Task: estimate the ML-HSE06 result for amorphous As8Si7S85 (remark: a learned potential made the glass).
Answer: estimated band gap (tail states excluded) 3.20 eV

Q: What does ML-r2SCAN+rVV10 give for lanthanum zirconate (110) covered by LaZn (110) (remark: this method failed a lab check)?
A: The work of separation W_sep is 1.09 J m⁻².

Task: estimate the ML-r2SCAN+rVV10 result for a-Si-Ti-Ge-O (cation ratio Si:Ti:Ge = 62:23:15) (remark: a learned potential made the glass).
Answer: elastic modulus (E) 60 GPa

Q: What does ML-r²SCAN give for ZrPdCuAl (#216)?
A: The formation energy is -0.61 eV/atom.